Estimated by a model fitted to DFT

At the ML-HSE level, W on Hf's site next to interstitial Cu in monoclinic HfO2 (P21/c) shows an association energy (neutral defects, isolated defects minus complex) of 0.96 eV. According to surrogate HSE, the tantalum–beryllium complex (TaHf–BeZr) in monoclinic ordered Hf0.5Zr0.5O2 (Pc, no. 7) (modeled as an ordered alloy) has an association energy (Fermi energy at mid-gap, isolated defects minus complex) of 0.63 eV. According to ML-estimated HSE, the sulfur–aluminum complex (SO–AlO) in sapphire (aluminum oxide) has an association energy ((Al_O–S_O)^{1+} formed from Al_O^{1+} + S_O^{0}, isolated defects minus complex) of 1.34 eV. According to surrogate HSE, the boron–arsenic complex (BZr–AsZr) in monoclinic zirconium dioxide (P2_1/c, no. 14) has an association energy ((As_Zr–B_Zr)^{0} formed from As_Zr^{1+} + B_Zr^{1-}, isolated defects minus complex) of 0.82 eV. At the ML-predicted HSE level, the tin–magnesium complex (SnAl–MgAl) in wurtzite aluminum nitride shows an association energy ((Mg_Al–Sn_Al)^{2-} formed from Mg_Al^{1-} + Sn_Al^{1-}, isolated defects minus complex) of -0.32 eV. At the estimated HSE level, the copper–boron complex (Cu_i–B_Ga) in α-gallium nitride shows an association energy (Fermi energy at mid-gap, isolated defects minus complex) of 0.83 eV. According to ML-HSE, Pt on Si's site next to S on C's site in 4H-SiC (P63mc) has an association energy ((Pt_Si–S_C)^{1+} formed from Pt_Si^{1-} + S_C^{2+}, isolated defects minus complex) of 1.75 eV. At the ML-predicted HSE level, Al on Ge's site next to a vacancy of Si in zinc-blende SiGe (F-43m) (an ordered alloy) shows an association energy ((Al_Ge–v_Si)^{0} formed from Al_Ge^{1-} + v_Si^{1+}, isolated defects minus complex) of 1 eV. According to ML-HSE, the nickel–iron complex (Ni_i–Fe_i) in beta-gallium(III) oxide has an association energy (Fermi level at the host's own trapped hole's level, isolated defects minus complex) of -1.19 eV. At the estimated HSE level, the boron–arsenic complex (BSi–AsO) in sinoite (disilicon dinitride oxide) shows an association energy (neutral defects, isolated defects minus complex) of 2.28 eV. According to estimated HSE, C on B's site next to Se on N's site in BN (F-43m) has an association energy ((C_B–Se_N)^{0} formed from C_B^{1-} + Se_N^{1+}, isolated defects minus complex) of 2.56 eV. At the ML-HSE level, the tellurium–niobium complex (TeO–NbSi) in alpha-quartz silica (P3_221, no. 154) shows an association energy (Fermi energy at the valence band edge, isolated defects minus complex) of -0.03 eV.